Estimates, from a fitted model

# ML-estimated point of fusion [kelvin]; ML-estimated atomic volume [Å³]; ML-estimated Debye θ [K]; ML-estimated bulk modulus [gigapascals]; ML-estimated total thermal conductivity [W/(cm K)]
RuRh5, 2066 13.72 482 270 1.12
Ge2Pd3, 1216 15.18 260 150 0.141
MnCoPt2O6, 1470 11.08 363 180 0.067
Li3ScCl6, 805 21.0 299 23 0.0155
H8C12SeN8, 448 11.44 243 10 0.0266
Dy21P40, 1777 19.82 354 90 0.0280
VO(BrO3), 623 14.66 275 28 0.0201
Cl5Cs2La, 1018 34.6 166 17 0.0069
Ni9Pd2W3Se4S18, 1108 18.54 257 48 0.0261
SbF5, 374 15.06 234 14 0.0257
EuSn, 1453 31.5 196 39 0.083
GaKTe2, 1040 32.2 164 20 0.0127
Li3BiH8O7, 673 9.35 363 32 0.0124
XeBr2, 351 38.1 102 9 0.0106
Br4MoS, 475 30.1 129 10 0.0118
Sc6Ge (I4/mcm), 1651 23.1 348 64 0.0237
Mg0.75Cd0.25F2, 1397 11.53 484 90 0.051
V8Pd, 1823 13.90 407 180 0.207
Tl3SbSe3, 624 29.5 107 19 0.00318
Ca9Zr3PtO17, 2348 12.93 503 130 0.0265
GdTi2, 1593 21.9 260 70 0.098
GaICl4, 381 31.3 135 10 0.0087
Mn2GeBr4 (Pnma), 747 27.4 172 23 0.0072
LiTe2, 793 27.0 195 27 0.0350
TeCl2 (Pnma), 482 29.7 151 15 0.0119
YSc2, 1644 27.4 295 51 0.125
K5SiSb3, 939 36.2 167 17 0.0093
Ce2Ni5Cu3, 1293 14.43 294 120 0.219
Ce0.9Y0.1, 837 33.3 136 22 0.080
LiBe, 866 13.02 603 35 0.71
SrAl3, 1275 22.8 357 52 0.211
AgI13, 374 44.4 94.3 10 0.0060